Estimated by a model fitted to DFT

crystal; space group; case; theory; remark; result
rutile SnO2; #136; F_O-B_Sn associate; ML-DFT-HSE06; -; binding energy (positive if they attract) (B_Sn(+1) + F_O(+1) → B_Sn–F_O(+2)) 0.51 eV
zinc blende ZnTe; -; interstitial W (W_i) diffusion, q=0; estimated DFT-HSE06; -; migration barrier 1.2 eV
monoclinic ZrO2; P21/c; Ga on O's site next to Ta on Zr's site; ML-estimated DFT-HSE06; shallow levels aren't counted; transition level above valence band (+6/+4) 1.92 eV
alpha-quartz GeO2; #152; C_i-P_Ge associate; ML-predicted DFT-HSE06; shallow levels aren't counted; transition level above valence band (0/-1) 4.3 eV
zinc blende SiGe; #216; Be_i-B_Si associate, ordered arrangement of the alloy atoms; estimated DFT-HSE06; -; binding energy (positive if they attract) (B_Si(-1) + Be_i(0) → B_Si–Be_i(-1)) 0.27 eV
monoclinic HfO2; -; interstitial In (In_i) diffusion, q=+1; surrogate DFT-r2SCAN; -; migration barrier 2.22 eV
HfSiO4; I41/amd; In on Hf's site next to a vacancy of Hf; ML-DFT-HSE06; shallow levels aren't counted; transition level above valence band (0/-1) 1.28 eV
rutile TiO2; -; migration of the Ca_Ti–V_Ti pair, q=-6; ML-DFT-r2SCAN; -; migration barrier 1.89 eV
zinc-blende CdTe; F-43m; P on Te's site next to Se on Te's site; estimated DFT-HSE06; shallow levels aren't counted; transition level below conduction band (+1/-1) 1.33 eV
C; #227; Cu_i-Cd_C associate; ML-DFT-HSE06; -; binding energy (positive if they attract) (Cd_C(-2) + Cu_i(+1) → Cd_C–Cu_i(-1)) 3.53 eV
cubic GaP; -; Re_Ga-Al_Ga associate; ML-predicted DFT-HSE06; -; binding energy (positive if they attract) (Al_Ga(0) + Re_Ga(+2) → Al_Ga–Re_Ga(+2)) -0.01 eV
cubic Y2O3; #206; Zn_Y-S_O associate; ML-estimated DFT-HSE06; -; binding energy (positive if they attract) (Fermi level at mid-gap) 1.27 eV